amorphous B71Ti25Nb4 oxide
functional: ML-r2SCAN with HSE06's shift
remark: a learned potential made the glass; this method failed a lab check
predicted Tauc gap: 4.58 eV